Predictions of a model fitted to DFT (not calculations):

ML-HSE06+SOC run on AlxGa1−xN (x = 0.0625)/MgxZn1−xO (x = 0.25) grown on ZnO(0001) (remark: this method failed a lab check) finished: barrier height for holes going from Al0.0625Ga0.9375N to Mg0.25Zn0.75O = 0.16 eV